Estimated by a model fitted to DFT

* diamond-cubic Ge (Fd-3m), nearest-neighbor pair of a N_i interstitial and an extra, interstitial H atom: estimated HSE06 binding energy of the complex formed via H_i(+1) + N_i(-1) → H_i–N_i(0) 2.24 eV